Machine-learning estimates (not first-principles results):

With ML-r2SCAN, we obtain for SnCuPd$_2$ (space group Fm$\bar{3}$m) a shear modulus of 27.0 GPa. Calculations on SrGe2PN5 (space group Pna21) with ML-r2SCAN+rVV10 yield a shear modulus of 75 GPa.